# Values estimated by a neural network for known or invented materials (not simulated directly)

With ML-r²SCAN, we obtain for a film of Cd on ZnS(110) an interface energy per unit area of 0.3 J/m2.
With ML-r²SCAN+rVV10 with HSE06 band edges, we obtain for a spinel Mg2GeO4(111)/rhombohedral Bi2Te3(0001) heterostructure a band offset VBM(Mg2GeO4) − VBM(Bi2Te3) of -2.9 eV.